triclinic As₂Ge₂S₇ (01-1) (P1) by ML-r2SCAN+rVV10 -> surface energy per unit area 0.2 J/m²
cubic RuIn (211) (Pm-3m) by ML-r2SCAN -> surface energy per unit area 1.6 J/m²
SrPdSc2O6 (P63/mcm), (0001) surface by ML-r2SCAN -> surface energy per unit area 1.1 J/m²
monoclinic Ca₂Pd₂In (111) (C2/c) by ML-r2SCAN+rVV10 -> surface energy per unit area 1.1 J/m²
hexagonal Li₂Ta₃S₆ (10-10) (P6₃/mcm) by ML-r2SCAN -> surface energy per unit area 1.0 J/m²
orthorhombic Zr₁₂Ga₁₈Ir₁₄Pt₇ (010) (Imma) by ML-r2SCAN -> surface energy per unit area 1.8 J/m²
monoclinic YZrTe₄ (001) (P2/m) by ML-r2SCAN -> surface energy per unit area 0.1 J/m²
orthorhombic V₃NiP₂ (010) (Pmc2₁) by ML-PBEsol -> surface energy per unit area 2.4 J/m²